{"formula": "Cs6MnBr8", "sg": "Fm-3m, No. 225", "xc": "ML-r²SCAN+U+rVV10", "effective hole mass [mₑ]": 9.0}
{"formula": "Y36CrMo5O72", "sg": "P-1", "xc": "ML-DFT-r2SCAN", "effective hole mass [mₑ]": 9.0}
{"formula": "CaAg2F8", "sg": "C2/c, No. 15", "xc": "ML-DFT-r2SCAN", "effective hole mass [mₑ]": 7.2}
{"formula": "C6H16GaNO", "sg": "P21, No. 4", "xc": "ML-r²SCAN+rVV10", "effective hole mass [mₑ]": 7.7}